# Values estimated by a neural network

Crystal	Functional	VBO (film relative to the substrate) [eV]
Fm-3m Cs2TeCl6(100) on Fm-3m PbSe(100)	ML-r2SCAN+rVV10 with HSE06 band edges	-1.89